Estimates for ideal, clean interfaces

Q: What does estimated r2SCAN+rVV10 give for tin disulfide (0001) (P-3m1) on a Rb2HgO2(101) (I4/mmm) substrate?
A: The interface separation energy is 0.21 J/m2.

Task: estimate the estimated r2SCAN+rVV10 result for a film of gallium(010) on calcium titanate (100) (remark: this method failed a lab check: a work of adhesion's change between two substrates).
Answer: work of interfacial separation per unit area 0.83 J/m2